# Values estimated by a neural network for real and hypothetical materials

Formula & Method & Remark & Electron barrier from the first layer into the second [eV] \\
\hline
KTaO3/PbSn0.5Ti0.5O3 on PbSnO3(001) & an ML model of a dielectric-dependent hybrid with spin–orbit coupling & this method failed a lab check & 0.3 \\
NaTaO$_3$/KTa$_x$Nb$_{1-x}$O$_3$ (x = 0.75) heterojunction, pseudomorphic on K$_{0.5}$Ag$_{0.5}$Nb$_{0.75}$Sb$_{0.25}$O$_3$(001) & an ML model of a dielectric-dependent hybrid with spin–orbit coupling & this method failed a lab check & -0.6 \\
PbTi$_x$Ge$_{1-x}$O$_3$ (x = 0.25)/NaSbO$_3$ heterojunction, pseudomorphic on K$_{0.5}$Ag$_{0.5}$NbO$_3$(001) & an ML model of a dielectric-dependent hybrid with spin–orbit coupling & this method failed a lab check & -1.2 \\
YLuO$_3$/LaAl$_x$Sc$_{1-x}$O$_3$ (x = 0.5) heterojunction, pseudomorphic on GdScO$_3$(001) & an ML model of a dielectric-dependent hybrid with spin–orbit coupling & this method failed a lab check & -0.5 \\
BiGaO3/SrTiO3 on SrGeO3(001) & an ML model of a dielectric-dependent hybrid with spin–orbit coupling & this method failed a lab check & -0.6 \\
PbTiO$_3$/Sr$_{0.5}$Ca$_{0.5}$Zr$_{0.75}$Ti$_{0.25}$O$_3$ heterojunction, pseudomorphic on LSAT(001) & an ML model of a dielectric-dependent hybrid with spin–orbit coupling & this method failed a lab check & 1.1 \\
β-AlIn0.5Ga0.5O3/β-In0.25Ga1.75O3 on β-AlIn0.25Ga0.75O3(001) & an ML model of a dielectric-dependent hybrid with spin–orbit coupling & this method failed a lab check & -0.3 \\
Ba$_{0.5}$Sr$_{0.5}$Sn$_{0.25}$Ti$_{0.75}$O$_3$/LaSc$_x$Lu$_{1-x}$O$_3$ (x = 0.75) heterojunction, pseudomorphic on NaNbO$_3$(001) & an ML model of a dielectric-dependent hybrid with spin–orbit coupling & this method failed a lab check & 2.9 \\
Ba$_x$Sr$_{1-x}$HfO$_3$ (x = 0.5)/BaZrO$_3$ heterojunction, pseudomorphic on LaYO$_3$(001) & an ML model of a dielectric-dependent hybrid with spin–orbit coupling & this method failed a lab check & -0.6 \\
β-(Al$_x$Ga$_{1-x}$)$_2$O$_3$ (x = 0.25)/β-Al$_x$In$_{1-x}$GaO$_3$ (x = 0.75) heterojunction, pseudomorphic on β-AlGaO$_3$(001) & an ML model of a dielectric-dependent hybrid with spin–orbit coupling & this method failed a lab check & 0.0 \\
LaGa$_x$Sc$_{1-x}$O$_3$ (x = 0.5)/Ba$_x$Sr$_{1-x}$HfO$_3$ (x = 0.5) heterojunction, pseudomorphic on KTaO$_3$(001) & an ML model of a dielectric-dependent hybrid with spin–orbit coupling & this method failed a lab check & -1.0 \\
β-Al$_{1.25}$In$_{0.25}$Ga$_{0.5}$O$_3$/β-(Al$_x$Ga$_{1-x}$)$_2$O$_3$ (x = 0.75) heterojunction, pseudomorphic on β-Ga$_2$O$_3$($\bar{2}$01) & an ML model of a dielectric-dependent hybrid with spin–orbit coupling & this method failed a lab check & 0.4 \\
PbSnO$_3$/BaHf$_x$Sn$_{1-x}$O$_3$ (x = 0.5) heterojunction, pseudomorphic on LaInO$_3$(001) & an ML model of a dielectric-dependent hybrid with spin–orbit coupling & this method failed a lab check & 2.9 \\
PbTiO$_3$/La$_x$Bi$_{1-x}$GaO$_3$ (x = 0.5) heterojunction, pseudomorphic on SrHfO$_3$(001) & an ML model of a dielectric-dependent hybrid with spin–orbit coupling & this method failed a lab check & 1.1 \\
PbTiO$_3$/NaNbO$_3$ heterojunction, pseudomorphic on LSAT(001) & an ML model of a dielectric-dependent hybrid with spin–orbit coupling & this method failed a lab check & -0.2 \\
β-(Al$_x$Ga$_{1-x}$)$_2$O$_3$ (x = 0.375)/β-(Al$_x$Ga$_{1-x}$)$_2$O$_3$ (x = 0.75) heterojunction, pseudomorphic on β-AlGaO$_3$(010) & an ML model of a dielectric-dependent hybrid with spin–orbit coupling & this method failed a lab check & 0.7 \\
PbTiO$_3$/PbTi$_x$Ge$_{1-x}$O$_3$ (x = 0.25) heterojunction, pseudomorphic on SrTiO$_3$(001) & an ML model of a dielectric-dependent hybrid with spin–orbit coupling & this method failed a lab check & 0.1 \\
β-Al$_x$In$_{1-x}$GaO$_3$ (x = 0.5)/β-Al$_{0.25}$In$_{0.25}$Ga$_{1.5}$O$_3$ heterojunction, pseudomorphic on β-AlGaO$_3$(010) & an ML model of a dielectric-dependent hybrid with spin–orbit coupling & this method failed a lab check & 0.1 \\
Ba0.5Pb0.5SnO3/LaAl0.5Sc0.5O3 on SrHfO3(001) & an ML model of a dielectric-dependent hybrid with spin–orbit coupling & this method failed a lab check & 3.1 \\
BiScO$_3$/LaAl$_x$Sc$_{1-x}$O$_3$ (x = 0.25) heterojunction, pseudomorphic on LaAl$_{0.75}$Ga$_{0.25}$O$_3$(001) & an ML model of a dielectric-dependent hybrid with spin–orbit coupling & this method failed a lab check & 1.7 \\
β-(Al$_x$Ga$_{1-x}$)$_2$O$_3$ (x = 0.125)/β-Ga$_2$O$_3$ heterojunction, pseudomorphic on β-In$_2$O$_3$(010) & an ML model of a dielectric-dependent hybrid with spin–orbit coupling & this method failed a lab check & -0.2 \\
YAl0.25In0.75O3/LaScO3 on BiScO3(001) & an ML model of a dielectric-dependent hybrid with spin–orbit coupling & this method failed a lab check & 0.9 \\
K$_x$Na$_{1-x}$NbO$_3$ (x = 0.5)/Sr$_x$Pb$_{1-x}$SnO$_3$ (x = 0.5) heterojunction, pseudomorphic on BiSc$_{0.75}$In$_{0.25}$O$_3$(001) & an ML model of a dielectric-dependent hybrid with spin–orbit coupling & this method failed a lab check & 0.7 \\
β-(Al$_x$Ga$_{1-x}$)$_2$O$_3$ (x = 0.375)/β-Al$_{0.75}$In$_{0.5}$Ga$_{0.75}$O$_3$ heterojunction, pseudomorphic on β-Al$_{1.25}$In$_{0.25}$Ga$_{0.5}$O$_3$($\bar{2}$01) & an ML model of a dielectric-dependent hybrid with spin–orbit coupling & this method failed a lab check & -0.4 \\
SrSnO$_3$/Sr$_{0.5}$Ca$_{0.5}$Hf$_{0.5}$Sn$_{0.5}$O$_3$ heterojunction, pseudomorphic on AgTaO$_3$(001) & an ML model of a dielectric-dependent hybrid with spin–orbit coupling & this method failed a lab check & 2.4 \\
BaTiO$_3$/LaInO$_3$ heterojunction, pseudomorphic on BaZrO$_3$(001) & an ML model of a dielectric-dependent hybrid with spin–orbit coupling & this method failed a lab check & 1.4 \\
K$_x$Na$_{1-x}$TaO$_3$ (x = 0.5)/LaLuO$_3$ heterojunction, pseudomorphic on BaSnO$_3$(001) & an ML model of a dielectric-dependent hybrid with spin–orbit coupling & this method failed a lab check & 3.2 \\
SrSn$_x$Ti$_{1-x}$O$_3$ (x = 0.25)/Ba$_x$Sr$_{1-x}$TiO$_3$ (x = 0.5) heterojunction, pseudomorphic on SrTiO$_3$(001) & an ML model of a dielectric-dependent hybrid with spin–orbit coupling & this method failed a lab check & -0.2 \\
KTaO$_3$/NaTaO$_3$ heterojunction, pseudomorphic on Ba$_{0.5}$Pb$_{0.5}$Zr$_{0.5}$Sn$_{0.5}$O$_3$(001) & an ML model of a dielectric-dependent hybrid with spin–orbit coupling & this method failed a lab check & 0.2 \\
SrTiO$_3$/Ba$_{0.5}$Ca$_{0.5}$Sn$_{0.75}$Ge$_{0.25}$O$_3$ heterojunction, pseudomorphic on NaTa$_{0.75}$Nb$_{0.25}$O$_3$(001) & an ML model of a dielectric-dependent hybrid with spin–orbit coupling & this method failed a lab check & -0.2 \\
PbZr$_x$Ti$_{1-x}$O$_3$ (x = 0.75)/NaTaO$_3$ heterojunction, pseudomorphic on SrTiO$_3$(001) & an ML model of a dielectric-dependent hybrid with spin–orbit coupling & this method failed a lab check & 0.1 \\
Ba$_x$Sr$_{1-x}$TiO$_3$ (x = 0.5)/SrSn$_x$Ti$_{1-x}$O$_3$ (x = 0.25) heterojunction, pseudomorphic on LaScO$_3$(001) & an ML model of a dielectric-dependent hybrid with spin–orbit coupling & this method failed a lab check & 0.2 \\